Estimates from a network trained on simulations (not first-principles results):

Calculations on Na2Nb2Si3O12 in C2/c with ML-r2SCAN yield an ε_s of 16. Calculations on the β-Al0.25In0.25Ga1.5O3/β-Al0.75In0.5Ga0.75O3 interface on a (−201) β-Al0.5Ga1.5O3 substrate with an ML model of a dielectric-dependent hybrid + SOC (remark: this method failed a lab check) yield an E_v(β-Al0.25In0.25Ga1.5O3) - E_v(β-Al0.75In0.5Ga0.75O3) of -0.2 eV. Calculations on a Re(10-10) contact to 1L-α-In2Se3 (tetrahedral In down) with ML-r2SCAN+rVV10 with HSE06 band edges (remark: this method failed a lab check) yield an n-type Schottky barrier height of 0.3 eV. With ML-BEEF-vdW, on RPBE's structures, we obtain for a (102)-oriented surface of monoclinic Al2Ga2Mg in C2/c, No. 15 an adsorption energy ΔE_H calculated with the BEEF-vdW functional of 0.1 eV. With ML-r2SCAN, we obtain for monoclinic AgNdP4O12 in P21/c, No. 14 (at 300 kelvin) a lattice contribution to thermal conductivity in the isotopically pure limit of 1.2 W/m·K. With ML-RPBE, we obtain for the (131) surface of Mn5Fe in Cmmm a RPBE adsorption energy of H of -0.6 eV. Calculations on tetragonal Zn5CuSr in P4/mmm, No. 123 with ML-r2SCAN yield an enthalpy of formation of 0.0 eV per atom. Calculations on a (001)-oriented surface of tetragonal Gd5CCu4 in I4/m, No. 87 with an ML model of the study of adsorption in HSE06 (starting from r2SCAN's structures) yield a DFT-HSE06 adsorption energy of atomic oxygen of -2.5 eV. With ML-HSE06, we obtain for K2Ag2ThSe4 in C2/c an ε_∞ of 5.5. Calculations on orthorhombic NiBiB3O7 in Aem2, No. 39 with ML-r2SCAN+U (remark: without LO-TO splitting) yield a maximum zone-center phonon frequency (no LO-TO splitting) of 1185 cm^-1. With ML-r2SCAN, we obtain for tetragonal Pt2Rh5Cr in I4/mmm, No. 139 a bulk modulus B_0 of 255 GPa. Calculations on AgMg(110) on TiO2(110) (rutile structure) with ML-r2SCAN+rVV10 with HSE06 band edges yield an n-type Schottky barrier height of 0.4 eV. With ML-r2SCAN, we obtain for tetragonal PdCu2Hf in P4/mmm, No. 123 an estimated bandgap energy of 0.0 eV. Calculations on non-crystalline Se-Ga-S-Ge (21 at.% Ga, 17 at.% S and 12 at.% Ge, balance Se) with ML-r2SCAN+rVV10 (remark: a learned potential made the glass) yield a mass density of 4.1 g/cm^3. Calculations on amorphous Hf82Ti18 oxide with ML-r2SCAN (remark: a learned potential made the glass) yield a dielectric constant κ (static) of 21. With ML-r2SCAN, we obtain for a dilute As impurity in cubic gold (Au) in Fm-3m, No. 225 a heat of solution ΔH_sol from the pure element of 0.9 eV. With an ML model of the study of adsorption in HSE06+D4 (starting from r2SCAN's structures), we obtain for a (116)-oriented surface of tetragonal W3Si2 in I41/amd, No. 141 a HSE06+D4 adsorption energy of sulfur of -2.6 eV. Calculations on tetragonal Tl8Fe3Bi3SbPb in P4/mmm, No. 123 with ML-r2SCAN yield an average linear thermal expansion coefficient at 300 K of 24 ppm/°C. With ML-r2SCAN, we obtain for La(HNiO2)3 in R3m an effective mass of a hole (m*_h) of 3 m0. Calculations on the (105) surface of InRh2Ge2 in I4/mmm with ML-PBEsol yield an E_vac − E_F of 4.5 eV. Calculations on a largely disordered Pb/a-HfSiO4 stack with ML-r2SCAN (remark: a learned potential made the glass) yield a work of separation W_sep without relaxation of 0.2 J m-2. With ML-r2SCAN with hybrid band edges, we obtain for the a-Nb0.8P0.2S2.5/4H-SiC heterojunction (remark: a learned potential made the glass; this method failed a lab check) an E_c(Nb0.8P0.2S2.5) - E_c(4H-SiC) of 0.7 eV. Calculations on V3FeNiPO12 in P-1 (at 300 K) with ML-r2SCAN yield a lattice contribution to thermal conductivity in the isotopically pure limit of 3 W/m·K. With ML-r2SCAN, we obtain for a crystalline ReTa/a-HfO2 stack (remark: a learned potential made the glass; this method failed a lab check) an EWF of 4.0 eV.